Estimated by a model fitted to DFT

At the ML-estimated HSE06 level, As substituting for C in the first coordination shell of substitutional Sc on the C site in 4H-SiC shows a binding energy of the 0 complex of 0.35 eV.